Formula & Space group & Theory & Remark & Result \\
\hline
OsTa/a-HfO$_{2}$ stack, with 7 O/nm² at the interface & - & ML-r2SCAN meta-GGA & a learned potential made the glass & W$_{sep}$ (unrelaxed) 2.97 J/m^2 \\
boron silicon oxynitride glass (B$_{0.64}$Si$_{0.36}$O$_{1.417}$N$_{0.175}$) & - & ML-r2SCAN with HSE06's shift & a learned potential made the glass; this method failed a lab check & estimated optical band gap E$_{g}$ from the Tauc plot 6.08 eV \\
mercury chromium rhenium fluoride HgCr$_{2}$Re$_{2}$F$_{15}$ & P6$_{3}$22, #182 & ML-r2SCAN+U & - & shear modulus G 17.3 GPa \\
lanthanum ruthenium germanide La$_{3}$RuGe$_{3}$ & Cmce, #64 & ML-r2SCAN meta-GGA & - & formation enthalpy -0.82 eV atom⁻¹ \\
Hg0.5Cd0.5S0.625Se0.3125Te0.0625/In0.25Al0.6875Ga0.0625As on InP(001) & - & ML-HSE06 + spin-orbit coupling & this method failed a lab check & CBO (In$_{0.25}$Al$_{0.6875}$Ga$_{0.0625}$As − Hg$_{0.5}$Cd$_{0.5}$S$_{0.625}$Se$_{0.3125}$Te$_{0.0625}$) 1.29 eV \\
F$_{3}$HMgRb$_{2}$ & Immm, #71 & ML-r2SCAN meta-GGA & - & average electron effective mass 0.85 m_0 \\
GaZn/a-HfO$_{2}$ stack & - & ML-r2SCAN meta-GGA & a learned potential made the glass & W$_{sep}$ (unrelaxed) 0.89 J/m^2 \\
ζ-Fe2N-structured W$_{2}$C(111)–Co(0001) interface & - & ML-r2SCAN+rVV10 & this method failed a lab check & work of separation 3.82 J/m^2 \\